# Machine-learning estimates (not calculations)

ML-HSE run on NaLiTcF6 (P-31c) finished: predicted bandgap energy = 4.55 eV
ML-HSE run on Li4In8SbP3Se6S2 (I-4m2, No. 119) finished: predicted bandgap energy = 1.34 eV
ML-GW (G0W0@r²SCAN) run on LaSc2C3N7 (Pm) finished: predicted bandgap energy = 4.35 eV
ML-HSE run on Mg4O(AsO4)2 (P2_1/c, No. 14) finished: predicted bandgap energy = 5.20 eV
ML-HSE run on BaSn7Bi4Sb4 (Pmm2) finished: predicted bandgap energy = 0.00 eV
ML-GW (G0W0@r²SCAN) run on Si2ONSF (Pca21) finished: predicted bandgap energy = 7.43 eV
ML-HSE run on C22H28Cd2Br2N4O6 (P-1, No. 2) finished: predicted bandgap energy = 4.00 eV
ML-HSE run on CaMn2F6 (I4/mmm, No. 139) finished: predicted bandgap energy = 5.39 eV
ML-HSE run on Cu2MgSiSe2S2 (C2) finished: predicted bandgap energy = 2.51 eV
ML-HSEsol run on EuMg3Cd8Te12 (P1, No. 1) finished: predicted bandgap energy = 1.39 eV
ML-G0W0 with spin-orbit coupling run on CdSiN2 (I-42d) finished: predicted bandgap energy = 3.21 eV
ML-HSE run on Y12Sn5S28 (P1) finished: predicted bandgap energy = 2.31 eV
ML-HSE06+D3 run on ordered Cd0.5Zn0.5Se (P-1, No. 2) finished: predicted bandgap energy = 1.92 eV
ML-HSE run on CsKI2O8 (C2/c, No. 15) finished: predicted bandgap energy = 4.31 eV
ML-HSE run on LiBaInF6 (R32, No. 155) finished: predicted bandgap energy = 7.66 eV
ML-HSE run on Y2AgAuSe4 (P-6m2, No. 187) finished: predicted bandgap energy = 2.39 eV